Estimates, from a fitted model

Columns: ML-estimated bulk modulus [GPa]; ML-estimated Young modulus [GPa]; ML-estimated highest phonon frequency [cm^-1]; ML-estimated atomic volume [Å³]
ScTi6SiC4 [P63/mmc]: 160, 310, 668, 12.68
V5Sn3: 120, 152, 297, 16.74
W2Ru: 320, 326, 254, 15.11
N4Cl4: 5.8, 8.8, 1165, 24.1
Sc3Si0.25Ge0.75: 76, 124, 303, 21.3
CoGa2Se4: 44, 62, 275, 23.3
Tb4Ni3O8: 140, 163, 562, 12.27
Gd2Pd2O7: 190, 217, 655, 12.00
CaPO2 [R-3m]: 60, 85, 872, 15.02
Dy2MnGa6: 80, 134, 256, 18.37
SrTa: 32, 41.0, 183, 32.9
SnBiPd: 90, 77, 163, 22.9
Dy2SrY2O7: 140, 181, 661, 14.38
Ag0.7K0.3NiF3: 80, 70, 526, 12.81
Lu3Ge2.55P0.45Ir2: 140, 169, 330, 18.45
Sr0.57Ca0.43Fe2As2: 66, 88, 281, 18.33